# Surrogate-model predictions

rhombohedral YCr12Ga3As3C7 [R3m] was studied in ML-r²SCAN, where its speed of longitudinal sound waves equals 6.18 km s⁻¹.